These calculated values have been blurred a little, so none is exact

monoclinic HfO2 [P21/c], In on Hf's site next to Sn on Hf's site | approximate DFT-HSE06 | transition level above valence band (0/-1): 0.66 eV
aluminum nitride, substitutional O impurity at the N site next to a substitutional Si impurity at the Al site | approximate DFT-HSE06 (remark: at or just beyond a band edge in HSE06) | transition level above valence band (-1/-2): 5.54 eV
alpha-Al2O3 [R-3c], C on Al's site next to Cl on O's site | approximate DFT-HSE06 (remark: C_Al–Cl_O(-2) can rearrange into a lower defect; C_Al–Cl_O(-2) has rearranged away from the named sites; C_Al–Cl_O(-3) has rearranged away from the named sites; C_Al–Cl_O can rearrange into a lower defect) | transition level above valence band (-2/-3): 6.67 eV
HZO [Pc, monoclinic], substitutional Sc impurity at the Hf site next to an interstitial H atom, chemically ordered alloy | approximate DFT-HSE06 | transition level above valence band (+1/0): 0.52 eV